A fitted model's guesses for real and hypothetical materials:

TiHf2Nb2Ni14Se (space group I-4m2), (100) surface by ML-RPBE => adsorption energy of atomic sulfur at the GGA-RPBE level -2.19 eV
NiZnGa4(112) (space group I4/mcm) by an ML model of the study of adsorption in HSE06 (starting from r²SCAN's structures) => F adsorption energy (HSE06) -0.68 eV